Approximate values from a learned model

LaInO3(010) with an Au(001) overlayer
functional: ML-r²SCAN+rVV10 with HSE06 band edges
electron barrier: 2.59 eV

α-cristobalite-structured SiO2(111) with an Os(0001) overlayer
functional: ML-r²SCAN+rVV10 with HSE06 band edges
electron barrier: 4.95 eV

ScRe2/InP(100) metal-semiconductor junction
functional: ML-r²SCAN with HSE06 band edges
remark: this method failed a lab check
electron barrier: 0.20 eV

Ni5MnO4(BO3)2 [Pnma], at 300 K
functional: ML-r²SCAN+U
isotopically pure lattice thermal conductivity: 12.4 W/(m K)

Tb2CuIn3(01-12) surface [R-3m]
functional: ML-r2SCAN meta-GGA
surface energy: 1.09 J/m2

Ba3Pu2Hf2Mo3F29 [P-3]
functional: ML-r²SCAN+U+rVV10
bulk modulus: 52 GPa

K3Al2As3 [P21/m], Si_Al center, in the growth that favours it most
functional: ML-r²SCAN+rVV10 with HSE06 band edges
remark: further charges may be stable
formation energy with Fermi level in mid gap: 0.79 eV

Sc5MgIr4 [P4/mmm]
functional: ML-r2SCAN meta-GGA
formation energy: -0.92 eV/atom

C11H9N5O [C2]
functional: ML-r²SCAN+rVV10
mean electron effective mass: 5.8 m_e

Cr3Ir [R3]
functional: ML-r2SCAN meta-GGA
formation energy: -0.05 eV/atom

SrHfV2S4O4 [P2/c]
functional: ML-r2SCAN meta-GGA
remark: without LO-TO splitting
highest zone-center phonon frequency: 874 cm-1

Zn2CrGa4(112) surface [I4/mmm]
functional: ML-r2SCAN meta-GGA
work function: 4.26 eV

AgInGe(110) surface [F-43m]
functional: ML-r2SCAN meta-GGA
work function: 4.32 eV

TaPt(001) surface [Pmmm]
functional: ML-r2SCAN meta-GGA
surface energy: 2.29 J/m2

PdSe2 monolayer/Cu(111) interface
functional: ML-r²SCAN+rVV10 with HSE06 band edges
remark: this method failed a lab check
electron barrier: 0.91 eV

RbNiO2 [C2/m], Au_O center
functional: ML-HSE06 hybrid DFT
remark: further charges may be stable
transition level above valence band (0/-1): 2.20 eV